ML-r2SCAN predicts that orthorhombic LaCo2U5 (No. 71) has a bulk resistivity × electron mean free path of 16 ×10⁻¹⁶ Ω m².
ML-r2SCAN shifted to the HSE06 gap predicts that orthorhombic Pr6N3S4Br (No. 62) has a direct absorption coefficient at 589 nm of 0 per μm.
ML-r2SCAN gives RbBiBrF3 (P-1) a birefringence of 0.18.
ML-r2SCAN predicts that Y2Rh2Pd (Immm) has a worst-axis resistivity scaling figure of merit ρ_0 × λ of 27 ×10⁻¹⁶ Ω m².
ML-r2SCAN predicts that orthorhombic Pt3Pb2S2 (No. 63) has an absorption cross section per unit volume of a small sphere in water from 700 to 1350 nm of 5.0 μm²/μm³.
ML-r2SCAN+rVV10 shifted to the HSE06 gap gives orthorhombic C4H8Cl3MnN (No. 36) a lowest photon energy with direct absorption coefficient α_dir ≥ 1 μm⁻¹ of 5.0 eV.
ML-r2SCAN gives rhombohedral Pd8Co (No. 148) a D(E_F) of 1.1 per eV per atom.
ML-r2SCAN predicts that hexagonal Hf3Ga4Ni2In3 (No. 186) has an E(lowest non-FM order) − E(FM) of 1 meV per magnetic atom.